Surrogate-model predictions

{"formula": "low quartz (silicon dioxide)", "case": "(Al_Si + Sb_Si) complex", "xc": "ML-predicted HSE06", "binding energy (positive if they attract) (Al_Si(-1) + Sb_Si(-1) → Al_Si–Sb_Si(-2)) [eV]": -0.72}
{"formula": "aluminum arsenide", "case": "(Ga_As + Ti_Al) complex", "xc": "estimated HSE06", "binding energy (positive if they attract) (Ga_As(0) + Ti_Al(+1) → Ga_As–Ti_Al(+1)) [eV]": 0.46}
{"formula": "4H-SiC", "sg": "P63mc", "case": "As on Si's site next to N on Si's site", "xc": "ML-predicted HSE06", "remark": "shallow levels aren't counted", "transition level above valence band (+1/0) [eV]": 1.93}
{"formula": "hexagonal beryllia", "sg": "P6₃mc", "case": "interstitial Fe diffusion, wurtzite, q = +1", "xc": "ML-predicted HSE06", "migration barrier [eV]": 1}
{"formula": "monoclinic ordered Hf₀.₅Zr₀.₅O₂", "sg": "Pc", "case": "(As_O + Nᵢ) complex, modeled as an ordered alloy", "xc": "estimated HSE06", "remark": "shallow levels aren't counted", "transition level above valence band (+2/0) [eV]": 2.74}
{"formula": "monoclinic HfO2", "sg": "P21/c", "case": "interstitial Be next to interstitial Cr", "xc": "surrogate HSE06", "remark": "shallow levels aren't counted", "transition level below conduction band (+6/+5) [eV]": 4.86}
{"formula": "aluminum nitride", "case": "(In_Al + Mn_Al) complex", "xc": "ML-predicted HSE06", "remark": "shallow levels aren't counted", "transition level above valence band (+1/0) [eV]": 1.32}
{"formula": "theta-aluminium oxide", "case": "(C_Al + Ca_Al) complex", "xc": "ML-predicted HSE06", "binding energy (positive if they attract) (C_Al(+1) + Ca_Al(0) → C_Al–Ca_Al(+1)) [eV]": 1.15}
{"formula": "silicon", "case": "(Hᵢ + Siᵢ) complex", "xc": "estimated HSE06", "binding energy (positive if they attract) (H_i(+1) + Si_i(0) → H_i–Si_i(+1)) [eV]": 2.53}
{"formula": "indium(III) phosphide", "case": "(Ag_In + Si_In) complex", "xc": "ML-predicted HSE06", "binding energy (positive if they attract) (Fermi level at the valence band's top) [eV]": 0.25}
{"formula": "diamond (carbon)", "case": "(Al_C + Crᵢ) complex", "xc": "ML-predicted HSE06", "remark": "shallow levels aren't counted", "transition level above valence band (0/-1) [eV]": 4.77}
{"formula": "gallium(III) nitride", "case": "defect pair of W replacing Ga and an interstitial vanadium atom", "xc": "ML-estimated HSE06", "remark": "shallow levels aren't counted", "transition level above valence band (+6/+5) [eV]": 0.3}
{"formula": "cubic ordered Si₀.₅Ge₀.₅", "sg": "F4̄3m", "case": "interstitial S diffusion, ordered zinc-blende, q = +2", "xc": "ML-r²SCAN", "migration barrier [eV]": 1.32}
{"formula": "cubic boron nitride", "sg": "F4̄3m", "case": "(S_N + W_B) complex", "xc": "ML-estimated HSE06", "binding energy (positive if they attract) (S_N(+1) + W_B(+3) → S_N–W_B(+4)) [eV]": -2.38}
{"formula": "germanium", "case": "(Te_Ge + Oᵢ) complex", "xc": "ML-HSE06", "binding energy (positive if they attract) (Te_Ge(+2) + O_i(0) → Te_Ge–O_i(+2)) [eV]": 0.11}
{"formula": "trigonal lanthanum(III) oxide", "sg": "P3̄m1", "case": "interstitial Zr diffusion, hexagonal, q = 0", "xc": "ML-estimated r²SCAN", "migration barrier [eV]": 1.35}